Rough figures, taken from calculations and perturbed at random

formula; space group; system; theory; remark; result
BN; F-43m; magnesium atom occupying a boron site beside a carbon atom occupying a nitrogen site; approximate HSE06; -; binding energy (attraction positive) for C_N(0) + Mg_B(0) → C_N–Mg_B(0) 1.42 eV
α-Al2O3; -; C on O's site next to interstitial Cu; approximate HSE06; "C_O–Cu_i(+8) may not be converged; C_O(+6) may not be converged; a level of C_O–Cu_i may be missing"; stabilization energy of the pair in C_O(+6) + Cu_i(+2) → C_O–Cu_i(+8) -3.26 eV